# Estimates from a network trained on simulations for known or invented materials

| formula | method | remark | ΔE_v (first layer relative to the second layer) [eV] |
|---|---|---|---|
| aluminum antimonide/Hg0.125Cd0.8125Mg0.0625Se on InAs(110) | ML-HSE06 + spin-orbit coupling | this method failed a lab check | 1.16 |
| HgMgTe (Hg content 62.5%)/In0.625Al0.375As0.9375P0.0625 on CdTe(001) | ML-HSE06 + spin-orbit coupling | this method failed a lab check | -0.17 |